* CaC18(10-10) surface (#189): ML-r²SCAN electron work function 4.1 eV
* Chevrel phase TmMo6Se8(10-14) surface: ML-r²SCAN electron work function 5.1 eV